## Ni12Al4NbHf14La (P4mm, No. 99)
ML-r2SCAN results
sunlight absorbed by an opaque piece: 42 %

## HgAuPd2 (I4/mmm, No. 139)
ML-r2SCAN results
sunlight absorbed by an opaque piece: 37 %

## CuTaHfGe4 (Cmcm, No. 63)
ML-r2SCAN results
sunlight absorbed by an opaque piece: 42 %

## Fe5In (C2/m)
ML-r2SCAN results
sunlight absorbed by an opaque piece: 38 %